Estimated by a model fitted to DFT

Sc(0001)–LiGaO2(010) interface; surrogate r2SCAN+rVV10 (remark: this method failed a lab check: a work of adhesion's change between two substrates); work of separation 3.57 J/m²
tetragonal Ta3B2(110)/CaCu5-type YCo5(0001); surrogate r2SCAN+rVV10; work of separation 4.74 J/m²
Pm-3m Ca3PN(100) on Fm-3m CaS(100); surrogate r2SCAN+rVV10; work of separation 0.81 J/m²
Pm-3m BaNbO3(110) on Fddd Sc2S3(001); surrogate r2SCAN+rVV10 (remark: this method failed a lab check: work of separation); work of separation 1.25 J/m²
tetragonal Zr3Te(100)/cubic Co2MnSi(110); surrogate r2SCAN+rVV10; work of separation 3.15 J/m²
kagome CoSn(10-10)/loellingite FeAs2(010); surrogate r2SCAN+rVV10 (remark: this method failed a lab check: work of separation); work of separation 2.62 J/m²
P-6m2 MoP(10-10) on P6/mmm LaZn5(11-21); surrogate r2SCAN+rVV10; work of separation 2.34 J/m²
Pbcn V2C(110) on Im-3m Li(100); surrogate r2SCAN+rVV10; work of separation 2.08 J/m²